ML estimates for real and hypothetical materials (not first-principles results)

ML-r2SCAN+rVV10 gives KPaBr6 (space group R-3m, rhombohedral) a hole effective mass mh* of 1.77 m₀. ML-r²SCAN predicts that Ba3Ca5Bi2CuPt (space group Imm2, orthorhombic) has a formation energy per atom of -0.66 eV per atom. ML-r2SCAN+rVV10 gives non-crystalline aluminum lanthanum titanium oxide (Al0.37La0.35Ti0.28O1.64) (remark: a learned potential made the glass) a Young's modulus of 101 GPa. ML-r²SCAN predicts that ZnAlON (space group P41, tetragonal) has a compression modulus of 168 GPa. ML-r²SCAN gives SrAuZn2In (space group Imm2) an estimated energy gap of 0.00 eV. ML-r²SCAN gives Si7Ag4SnP12 (space group P21/m, monoclinic) (remark: without LO-TO splitting) a highest-frequency Γ mode without LO–TO splitting of 516 cm-1. ML-r²SCAN predicts that a film of NiHf on amorphous Al2O3 (remark: a learned potential made the glass) has an unrelaxed work of adhesion of 3.05 J/m². ML-r²SCAN predicts that PtRuO4 (space group P21/c, monoclinic) has an electron band mass of 1.29 m₀. ML-r2SCAN+rVV10 with HSE06 band edges gives R-3c TeO3(01-12) on F-43m BN(110) a band offset VBM(TeO3) − VBM(BN) of -1.47 eV. ML-GW (G₀W₀@r2SCAN) gives SrCa2Pt2O7 (space group C2221, orthorhombic) an estimated energy gap of 2.96 eV. ML-r²SCAN predicts that Sr3Ir4Pb13 (space group C2, monoclinic) has a resistivity ρ at 300 K of 162 μΩ cm. ML-r2SCAN+rVV10 predicts that Cs4AuH3 (space group Pmmm, orthorhombic) has a hole effective mass mh* of 0.63 m₀. an ML model of a dielectric-dependent hybrid + spin-orbit coupling predicts that AgNbO3/LaAl0.5Lu0.5O3, coherently strained to (001)-oriented KTa0.75Nb0.25O3 (remark: this method failed a lab check) has a band offset VBM(AgNbO3) − VBM(LaAl0.5Lu0.5O3) of 0.55 eV. ML-r2SCAN+rVV10 gives ML InSe on a TaN (100) electrode a rigid work of separation of 2.59 J/m². ML-r²SCAN predicts that MgTeCu4 (space group F-43m, cubic) has a plasma frequency of 3.95 eV. ML-r²SCAN predicts that CoSi on Ga2AsSb(110) has a specific interfacial energy of 1.56 J/m². ML-r²SCAN predicts that SrCu(CO3)2 (space group P-1) has an electron band mass of 17.2 m₀. ML-HSE gives Rb4Br3F (space group P2/c, monoclinic) an estimated energy gap of 5.54 eV. ML-r²SCAN gives Cu/Sb site exchange in La3CuSbS7 (space group C2/m, monoclinic) (charge: 0) a total energy change on exchanging the positions of two nearby atoms of 0.89 eV. ML-r²SCAN gives a film of crystalline Lu3W on amorphous HfO2 (remark: a learned potential made the glass; this method failed a lab check) an effective work function of the metal on the dielectric of 3.38 eV. ML-HSE06 on a learned potential's paths gives Cr vacancy hopping in chromium(III) oxide (space group Immm, orthorhombic) (ion charge: 3, path: the easiest) a migration energy ΔEm of 2.22 eV. ML-r2SCAN+rVV10 with HSE06 band edges gives Pt3Sn(111) on ZrO2-ended BaZrO3(001) (cubic perovskite structure) an Ec − EF at the interface of 2.29 eV. ML-r²SCAN gives MgCd2Te3 (space group Imm2, orthorhombic) an ε_elec from r2SCAN of 6.44. ML-r2SCAN+rVV10 predicts that C21H13ClO (space group P-1, triclinic) has a formation energy per atom of -0.01 eV per atom. ML-r²SCAN predicts that MgPt2Zn4 (space group P42/mnm, tetragonal) has a plasma frequency of 6.31 eV. ML-r2SCAN+rVV10 gives CaZnSe2 (space group P-4m2, tetragonal) a formation energy per atom of -1.32 eV per atom. ML-r²SCAN gives SmHf2Zn3 (10-11) (space group P6/mmm, hexagonal) a surface energy of 1.65 J/m². ML-r²SCAN predicts that SrRu2Ge2 (space group Fddd, orthorhombic) has a compression modulus of 107 GPa. ML-r2SCAN+rVV10 predicts that Cs2MgBr2Cl2 (space group I4/mmm, tetragonal) (remark: without LO-TO splitting) has a highest-frequency Γ mode without LO–TO splitting of 276 cm-1. ML-r²SCAN gives Sr3MgO4 (space group R-3c) a total (electronic + ionic) dielectric constant of 19.1. ML-GGA-PBEsol predicts that Hf2BIn (space group P63/mmc, hexagonal) has a compression modulus of 117 GPa. ML-HSE predicts that Na2KCrCl6 (space group Fm-3m, cubic) has an estimated energy gap of 4.05 eV.